Zr3CrFeSe10 (space group Cm); ML-hybrid DFT (HSE06); predicted band-gap energy: 0.00 eV
BaTiO₃(100) (Amm2) on top of Cu₃AsS₄(110) (Pmn2₁); ML-r2SCAN+rVV10 (remark: this method failed a lab check); interfacial work of separation: 0.62 J m-2
ZnSnF₆·5H₂O (space group C2); ML-r2SCAN+U+rVV10; predicted band-gap energy: 4.94 eV
TiIn4 (space group I4/m), (231) surface; ML-DFT (r2SCAN); WF: 4.08 eV
Mo₃Ge deposited on GaP(110); ML-r2SCAN with HSE06 band edges (remark: this method failed a lab check); Schottky barrier Φn: 1.17 eV
Ir1 Rh3 Zn4 (space group P4/mmm), (210) face; ML-DFT (r2SCAN); WF: 4.59 eV
HgGa2SiAs4 (space group I-42m), (100) surface, from the bulk band edges; ML-DFT (r2SCAN); ionization potential: 5.09 eV
film of RuAl(110) on spinel-type ZnGa₂O₄(001); ML-r2SCAN+rVV10 (remark: this method failed a lab check); interfacial work of separation: 1.44 J m-2
Ba6 In1 Mg5 (space group Immm); ML-hybrid DFT (HSE06); predicted band-gap energy: 0.00 eV
tin (space group Fd3̄m), iron dissolved at low concentration; ML-DFT (r2SCAN); heat of solution ΔH_sol from the pure element: 2.20 eV
F2 Na1 O2 Ta1 (space group P2₁/c), calculated at 300 K; ML-DFT (r2SCAN); phonon thermal conductivity of the isotopically pure crystal: 2.19 W/mK
Ca4 Hf3 P11 Sc2 Zr2 (space group P3̄m1); ML-DFT (r2SCAN); shear elastic modulus: 66 GPa
film of Si₃Ge(110) (P4̄m2) [diamond structure (100)] on CuGaS₂(101) (I4̄2d); ML-r2SCAN+rVV10 with HSE06 band edges; valence-band offset (Si₃Ge minus CuGaS₂): 0.81 eV
Sr5Nb2O10 (space group C2); ML-hybrid DFT (HSE06); predicted band-gap energy: 4.55 eV
ordered Ge₀.₇₅Si₀.₂₅O₂ (space group P4̄2₁m), paired Ge-on-O and O-on-Ge antisites, charge: 0; ML-DFT (r2SCAN); close anti-site pair energy: 11.13 eV
TiSb₂ deposited on In₂AsP(110); ML-DFT (r2SCAN); γ_int: 0.78 J m-2
MnSi on SiGe(110); ML-r2SCAN with HSE06 band edges (remark: this method failed a lab check); Schottky barrier Φn: 0.64 eV
Hf2 In2 O7 (space group Fd3̄m); ML-PBE0 (remark: without LO-TO splitting); ω_max(Γ): 818 cm-1
RbNaSiF6 (space group Pnma); ML-r2SCAN+rVV10; electron effective mass m*: 0.56 m_e
Ba2 O8 Zr3 (space group C2/m), (100) face, from the bulk band edges; ML-DFT (r2SCAN); ionization potential: 3.28 eV
Pnma PdGe(111) on R-3m RbSmO2(10-14); ML-r2SCAN+rVV10 with HSE06 band edges (remark: this method failed a lab check; 4f levels left out); Schottky barrier Φn: 2.13 eV
Mo1 Ru5 V6 (space group Immm); ML-DFT (r2SCAN); plasma frequency: 4.43 eV
Fm-3m Fe3Si(110) on I4/mmm Ca4Bi2O(001); ML-r2SCAN+rVV10 with HSE06 band edges (remark: this method failed a lab check); Schottky barrier Φn: 0.46 eV
In2 La1 Rh1 (space group Cmcm), neutral lanthanum-site vacancy (VLa), La-rich; ML-DFT (r2SCAN); ΔEf: 3.08 eV